Estimated by a model fitted to DFT

surrogate r2SCAN+rVV10 predicts that the V8N(100)/LaLuO3(001) interface (remark: this method failed a lab check: work of separation) has a work of separation (WoS) of 2.6 J m⁻².

surrogate r2SCAN+rVV10 predicts that the ilmenite-type CaSnO3(10-14)/LaSeF(10-12) interface has a work of separation (WoS) of 1.45 J m⁻².

surrogate r2SCAN+rVV10 gives the Bi4Ge3O12(110)/Dy2O3(110) interface a work of separation (WoS) of 1.95 J m⁻².

surrogate r2SCAN+rVV10 gives the CoSi(111)/RuAs2(010) interface (remark: this method failed a lab check: work of separation) a work of separation (WoS) of 3.04 J m⁻².

surrogate r2SCAN+rVV10 predicts that the Ta3AlC2(0001)/NaI(100) interface (remark: this method failed a lab check: work of separation) has a work of separation (WoS) of 0.54 J m⁻².

surrogate r2SCAN+rVV10 predicts that Fddd TiGe2(111) on P63/mmc NbSe2(0001) has a work of separation (WoS) of 0.62 J m⁻².

surrogate r2SCAN+rVV10 predicts that K(110) in contact with Al2O3(01−12) (corundum structure) (remark: this method failed a lab check: a work of adhesion's change between two substrates) has an interfacial cleavage energy of 0.46 J m⁻².

surrogate r2SCAN+rVV10 predicts that the NiSi2(111)/FeNi(101) interface has a work of separation (WoS) of 3.51 J m⁻².